A fitted model's guesses for known or invented materials.

## rhombohedral ordered Mg0.5Cd0.5Se (R3m)
ML-HSE06 results
high-frequency dielectric constant: 5.07

## orthorhombic ordered BaSn4Te3.75Se1.25 (Immm), (105) facet
ML-r²SCAN+rVV10 results
ionization potential (IP): 4.36 eV

## orthorhombic Cs2O2H2SeI4 (Cmc2_1)
ML-r2SCAN results
conduction-band effective mass: 0.63 m_e

## Zr(0001) on YVO4(110) (zircon structure)
ML-r²SCAN+rVV10 results
remark: this method failed a lab check
reversible work per unit area to separate the interface into two free surfaces: 2.42 J m-2

## Cu6SnWS8 (F-43m), Ga on Sn's site, in the growth that favours it most
ML-r²SCAN with HSE06 band edges results
remark: further charges may be stable
defect formation energy E^f for a mid-gap Fermi level: -0.15 eV

## body-centered cubic Mo, isolated Te impurity
ML-r2SCAN results
solution energy relative to the elemental solute: 1.59 eV

## Na3InS3 (P63/m), (0001) surface
ML-r2SCAN results
ionization potential (IP): 5.36 eV

## 1L-InSe/Mo(110) interface
ML-r²SCAN+rVV10 with HSE06 band edges results
remark: this method failed a lab check
n-type SBH: 1.00 eV

## monoclinic Al2GeO5 (C2/m)
ML-HSE06 results
estimated bandgap energy: 5.73 eV

## triclinic C11H15NO (P-1)
ML-r²SCAN+rVV10 results
conduction-band effective mass: 5.6 m_e

## orthorhombic Sr3FeSi2O8 (Pmc2_1)
ML-r²SCAN+U results
hole effective mass: 25.2 m_e

## Rb3K5H8 (R-3m)
ML-r2SCAN results
conduction-band effective mass: 0.53 m_e